Y6Co2Ag (I4/mmm, No. 139), neutral missing Co atom, Co-rich conditions by ML-r²SCAN -> formation energy 0.78 eV
La6BiAs5 (C2/m, No. 12), neutral missing As atom, As-rich conditions by ML-r²SCAN -> formation energy 3.41 eV
K3YTa2O8 (P-3m1, No. 164), neutral missing O atom, O-rich conditions by ML-r²SCAN -> formation energy 6.07 eV
ordered Ga0.5Al0.5As (I-42d, No. 122), neutral missing Ga atom, Ga-rich conditions by ML-r2SCAN+rVV10 -> formation energy 4.14 eV
CaFe4O7 (C2/c, No. 15), neutral missing O atom, O-rich conditions by ML-r²SCAN -> formation energy 3.83 eV
Sr3N2O (Pbam, No. 55), neutral missing O atom, O-rich conditions by ML-r2SCAN+rVV10 -> formation energy 6.40 eV
GeAs2S4 (R-3m, No. 166), neutral missing Ge atom, Ge-rich conditions by ML-r2SCAN+rVV10 -> formation energy 0.76 eV
Sc6Cu2Ag (Immm, No. 71), neutral missing Cu atom, Cu-rich conditions by ML-r²SCAN -> formation energy 1.14 eV